A fitted model's guesses for materials that may not exist (not calculations):

When NaTeSF5 (#2) is calculated with ML-r²SCAN, the predicted E_gap is 3.75 eV.
We ran ML-r2SCAN+rVV10 on KCl(001) with a Re(0001) overlayer (remark: this method failed a lab check) and found that its reversible work per unit area to separate the interface into two free surfaces is 0.43 J/m².
We ran ML-r2SCAN+rVV10 with HSE06 band edges on Nb2O5(100) with an Ir(111) overlayer and found that its electron injection barrier is 0.80 eV.
When a V(110) contact to 1L-PtTe2 is calculated with ML-r2SCAN+rVV10 with HSE06 band edges (remark: this method failed a lab check), the electron injection barrier is 1.06 eV.
When CdZr (#123) is calculated with ML-r²SCAN, the ωp is 4.41 eV.
When a-Ga16Te49Se35 (at.%) is calculated with ML-r2SCAN+D3 (remark: a learned potential made the glass), the predicted electronic band gap ignoring tail states is 1.02 eV.
We ran ML-r2SCAN+U on Fe2TiMoO6 (R3) and found that its hole effective mass mh* is 8.6 m_e.
When Gd2NCl3 (#60) is calculated with ML-r2SCAN+rVV10, the hole effective mass mh* is 3.13 m_e.
We ran ML-r2SCAN+rVV10 on MgO(001) with a CuZn(110) overlayer (remark: this method failed a lab check) and found that its reversible work per unit area to separate the interface into two free surfaces is 0.61 J/m².
We ran ML-r2SCAN+rVV10 with HSE06 band edges on MoO3(100) on Cs2P3(100) and found that its VBM of MoO3 relative to Cs2P3 is -2.77 eV.
When a (010) slab of Rh5Si2B (#55) is calculated with ML-r²SCAN, the work function is 4.65 eV.
We ran ML-r²SCAN on Ta3Y3Si3N2 (#164) and found that its ρ(300 K) is 63 μΩ-cm.
When a (101) slab of Co2Fe3Si5As5P5 (#62) (from the bulk band edges) is calculated with ML-HSE06, the ionization potential (IP) is 5.24 eV.
We ran ML-r²SCAN on amorphous La80C20 oxide (remark: a learned potential made the glass) and found that its DC dielectric constant is 23.5.
When a-Co10Si31C56H3 (at.%, 2.328 g/cm3) is calculated with ML-r2SCAN+rVV10 (remark: a learned potential made the glass), the ΔEf is 0.38 eV per atom.
When S on O's site in Sr2PO3N (Pnma) is calculated with ML-r2SCAN with HSE06 band edges (remark: further charges may be stable), the (0/+) level relative to the valence band maximum is 0.87 eV.